| formula | space group | method | surface energy σ [J/m²] |
|---|---|---|---|
| monoclinic K₂Li₂ThTe₄ (2 0 -1) surface | C2/m, no. 12 | ML-r2SCAN+rVV10 | 0.33 |
| monoclinic Pb₄MnCr₁₁In₁₆ (1 1 -1) surface | Cm, no. 8 | ML-r2SCAN+rVV10 | 0.92 |
| orthorhombic HfV₂C (0 1 0) surface | Cmcm, no. 63 | ML-r²SCAN | 2.65 |
| monoclinic Cs₃Y₂SbS₆ (0 0 1) surface | C2/m, no. 12 | ML-r²SCAN | 0.33 |